Surrogate-model predictions

| Formula | Symmetry | System | Functional | Remark | Result |
|---|---|---|---|---|---|
| zinc-blende CdTe | - | complex of Mo on the Cd sublattice and one F atom in place of a host Te atom at nearest-neighbour separation | ML-predicted HSE06 | - | binding energy (positive if they attract) (between neutral defects) 0.47 eV |
| silicon | - | Cu_i-Li_i complex | estimated HSE06 | - | energy released by the reaction Cu_i(0) + Li_i(+1) → Cu_i–Li_i(+1) 0.2 eV |
| baddeleyite-type HfO2 | - | pair made of a vanadium interstitial defect and a barium-for-hafnium substitution | ML-estimated HSE06 | shallow levels aren't counted | (3−/2−) defect level above the top of the valence band 5.33 eV |
| 4H-SiC | - | -1 state of the interstitial As atom | ML-predicted r2SCAN | - | rate-limiting migration barrier 1.79 eV |
| β-Si3N4 | - | vacancy on the N sublattice as a nearest neighbour of a vacancy left by a missing Si atom | ML-estimated HSE06 | - | pair binding energy at total charge +2 3.88 eV |
| α-quartz SiO2 | P3221 | complex of O substituting for Si and Sc on the Si site | estimated HSE06 | shallow levels aren't counted | position of the -2/-3 level above the VBM 6.25 eV |
| sinoite (Si2N2O) | - | S_O-Li_i pair | estimated HSE06 | - | energy gain upon S_O(0) + Li_i(-1) → S_O–Li_i(-1) 0.85 eV |
| AlN | P63mc | Ge migration by the interstitial mechanism, wurtzite, charge +2 | ML-estimated r2SCAN | - | kinetic barrier to long-range diffusion 1.04 eV |
| beta-Ga2O3 | C2/m | Cl_O-Mn_i complex | ML-HSE06 | shallow levels aren't counted | transition level above valence band (+4/+3) 1.07 eV |
| wurtzite ZnO | - | missing Zn atom paired with interstitial Li | ML-predicted HSE06 | shallow levels aren't counted | transition level below conduction band (+1/0) 2.45 eV |
| m-ZrO2 | - | nearest-neighbour pair of the Sn-on-Zr substitution and interstitial K | surrogate HSE06 | - | binding energy (attraction positive) for Sn_Zr(0) + K_i(+1) → Sn_Zr–K_i(+1) 0.25 eV |
| α-quartz GeO2 | P3121 | aluminum atom occupying a germanium site paired with strontium in place of one germanium atom | ML-estimated HSE06 | - | binding energy (Fermi level at mid-gap) 0.31 eV |
| alpha-SnO | - | nearest-neighbour configuration of one Si atom in place of a host Sn atom and one C atom in place of a host O atom | ML-predicted HSE06 | - | binding energy of the complex formed via C_O(+4) + Si_Sn(0) + 2 h⁺ → C_O–Si_Sn(+6) 1.35 eV |
| Hf0.5Zr0.5O2 in hafnia's polar orthorhombic form, with Hf and Zr in alternate (001) planes | - | interstitial Co directly beside P occupying one Hf site | estimated HSE06 | - | energy lowering upon pairing, P_Hf(-1) + Co_i(+1) → P_Hf–Co_i(0) 1.32 eV |
| cuprite Cu2O | - | +5 state of P on interstitial sites | surrogate HSE06 | - | rate-limiting migration barrier 1.71 eV |
| In2O3 | Ia-3 | migration of interstitial tantalum, bixbyite, charge +2 | estimated r2SCAN | - | diffusion barrier 1.72 eV |
| fluorite CeO2 | - | N on O's site next to Zr on Ce's site | ML-predicted HSE06 | - | binding energy of the +6 complex 0.55 eV |
| diamond-cubic Ge | Fd-3m | first-neighbour pair formed by the Cl_Ge substitutional defect and an interstitial Cr atom | ML-predicted HSE06 | - | pair binding energy at total charge -1 1.78 eV |
| GaP | F-43m | migration of interstitial zirconium, zinc-blende, charge +4 | estimated HSE06 | - | migration energy 1.94 eV |
| cubic BN | - | P_N-Sn_B pair | surrogate HSE06 | - | binding energy (positive if they attract) (P_N(0) + Sn_B(-1) → P_N–Sn_B(-1)) 0.7 eV |
| bixbyite Y2O3 | - | K interstitial with the Y interstitial as its nearest neighbour | ML-HSE06 | shallow levels aren't counted | energy of the 0/-1 transition above the valence band top 5.52 eV |
| α-Al2O3 | - | single Ni atom replacing Al adjacent to a single H interstitial | estimated HSE06 | - | stabilization energy of the pair in Ni_Al(+1) + H_i(+1) → Ni_Al–H_i(+2) -0.25 eV |
| wurtzite BeO | P63mc | titanium in place of one beryllium atom next to interstitial copper | surrogate HSE06 | shallow levels aren't counted | thermodynamic +1/0 level above the valence band 7.06 eV |
| cubic Sc2O3 | Ia-3 | Ni interstitial beside Zr at a Sc site | ML-predicted HSE06 | - | association energy for Zr_Sc(+1) + Ni_i(0) → Zr_Sc–Ni_i(+1) 0.22 eV |